Approximate values from a learned model for real and hypothetical materials.

amorphous Co68Zr13Si5B14
functional: ML-DFT-r2SCAN
remark: a learned potential made the glass
density ρ: 7.91 g/cm³

amorphous Sn9As49Te42
functional: ML-r2SCAN+rVV10
remark: a learned potential made the glass
density ρ: 5.45 g/cm³

amorphous Fe71Nb12Co17
functional: ML-DFT-r2SCAN
remark: a learned potential made the glass
density ρ: 8.05 g/cm³

amorphous (ZnO)0.738(Ga2O3)0.19(HfO2)0.071
functional: ML-r2SCAN+rVV10
remark: a learned potential made the glass
density ρ: 5.76 g/cm³

amorphous (Ga2O3)0.29(ZnO)0.439(SiO2)0.271
functional: ML-r2SCAN+rVV10
remark: a learned potential made the glass
density ρ: 4.54 g/cm³

amorphous Ga39Mg32In29 oxide
functional: ML-r2SCAN+rVV10
remark: a learned potential made the glass
density ρ: 5.22 g/cm³

amorphous Y85Lu15 oxide
functional: ML-r2SCAN+rVV10
remark: a learned potential made the glass
density ρ: 5.69 g/cm³

amorphous Cr53Ti33B14
functional: ML-DFT-r2SCAN
remark: a learned potential made the glass
density ρ: 5.75 g/cm³

amorphous Fe79B7S14
functional: ML-DFT-r2SCAN
remark: a learned potential made the glass
density ρ: 7.03 g/cm³

amorphous Zr59Si16Se25
functional: ML-r2SCAN+rVV10
remark: a learned potential made the glass
density ρ: 5.99 g/cm³

amorphous (TiO2)0.827(GeO2)0.126(Ta2O5)0.047
functional: ML-r2SCAN+rVV10
remark: a learned potential made the glass
density ρ: 4.41 g/cm³

amorphous (Ga2O3)0.623(Nb2O5)0.132(TiO2)0.246
functional: ML-r2SCAN+rVV10
remark: a learned potential made the glass
density ρ: 4.86 g/cm³